{"compound": "CuPdO₂", "space_group": "Pmna", "method": "ML-GW (G0W0 from r2SCAN)", "estimated E_g [eV]": 1.48}